Machine-learning estimates, not calculations

At the ML-estimated r2SCAN+rVV10 level, cubic NaCl(110) on a trigonal Ho2O2Se(0001) substrate shows an interface separation energy of 0.34 J m-2.
According to ML-estimated r2SCAN+rVV10, hexagonal Zr5Si3(0001) on a trigonal SrMg2Sb2(0001) substrate (remark: this method failed a lab check: work of separation) has an interface separation energy of 2.39 J m-2.
At the ML-estimated r2SCAN+rVV10 level, hexagonal HfB2(10-11) on a tetragonal Hf5Te4(110) substrate shows an interface separation energy of 1.8 J m-2.
At the ML-estimated r2SCAN+rVV10 level, P-3m1 SrMg2Bi2(10-11) on P-62m CaP(10-10) shows an interface separation energy of 1.07 J m-2.
At the ML-estimated r2SCAN+rVV10 level, a film of Rh(001) on BaO-terminated BaSnO3(001) (cubic perovskite structure) (remark: this method failed a lab check: a work of adhesion's change between two substrates) shows a work of interfacial separation per unit area of 1.05 J m-2.
According to ML-estimated r2SCAN+rVV10, tetragonal Hf5Te4(100) on a tetragonal RbAgO(110) substrate (remark: this method failed a lab check: work of separation) has an interface separation energy of 0.55 J m-2.
According to ML-estimated r2SCAN+rVV10, hexagonal Nb2GaC(0001) on a tetragonal Sn(100) substrate has an interface separation energy of 3.22 J m-2.
At the ML-estimated r2SCAN+rVV10 level, cubic Rh(111) on a cubic Sc2O3(100) substrate (remark: this method failed a lab check: work of separation) shows an interface separation energy of 1.53 J m-2.
According to ML-estimated r2SCAN+rVV10, cubic ScPd3(110) on a rhombohedral NiS(11-20) substrate has an interface separation energy of 2.42 J m-2.
At the ML-estimated r2SCAN+rVV10 level, orthorhombic IrSi(101) on a hexagonal Mg(0001) substrate shows an interface separation energy of 2.22 J m-2.
According to ML-estimated r2SCAN+rVV10, orthorhombic Pd7Se4(100) on a tetragonal NiSi3P4(100) substrate (remark: this method failed a lab check: work of separation) has an interface separation energy of 2.25 J m-2.
According to ML-estimated r2SCAN+rVV10, cubic Ni3Si(100) on a cubic MgIn2S4(100) substrate (remark: this method failed a lab check: work of separation) has an interface separation energy of 2.51 J m-2.
According to ML-estimated r2SCAN+rVV10, cubic VN(100) on an orthorhombic Ta5B6(111) substrate has an interface separation energy of 2.47 J m-2.
According to ML-estimated r2SCAN+rVV10, hexagonal Re(10-11) on a monoclinic Ni3Sn4(001) substrate has an interface separation energy of 3.46 J m-2.
According to ML-estimated r2SCAN+rVV10, orthorhombic MgSiN2(010) on an orthorhombic Ca2Ge(001) substrate has an interface separation energy of 1.11 J m-2.
According to ML-estimated r2SCAN+rVV10, Cmcm TiSi2(001) on Im-3m Fe(100) has an interface separation energy of 4.77 J m-2.
At the ML-estimated r2SCAN+rVV10 level, Ce(111) on ZrO2(111) (baddeleyite structure) (remark: this method failed a lab check: a work of adhesion's change between two substrates) shows a work of interfacial separation per unit area of 1.78 J m-2.
According to ML-estimated r2SCAN+rVV10, tetragonal Si3Ge(110) [diamond structure (100)] on an orthorhombic Sr2Nb2O7(010) substrate has an interface separation energy of 0.76 J m-2.
At the ML-estimated r2SCAN+rVV10 level, P21212 Pd7Se4(100) on Fm-3m Ag(111) shows an interface separation energy of 1.86 J m-2.
According to ML-estimated r2SCAN+rVV10, cubic HoTl(110) on a cubic Cu3Au(111) substrate has an interface separation energy of 2.49 J m-2.
At the ML-estimated r2SCAN+rVV10 level, Fm-3m YB12(111) on Pm-3m NdZn(110) shows an interface separation energy of 3.5 J m-2.
According to ML-estimated r2SCAN+rVV10, tetragonal Ta5Ge3(101) on a rhombohedral PdCoO2(0001) substrate has an interface separation energy of 5.12 J m-2.
At the ML-estimated r2SCAN+rVV10 level, cubic BN(100) on a tetragonal CuBS2(101) substrate shows an interface separation energy of 1.65 J m-2.
According to ML-estimated r2SCAN+rVV10, hexagonal Hf(10-11) on a tetragonal Ta3B2(100) substrate has an interface separation energy of 4.55 J m-2.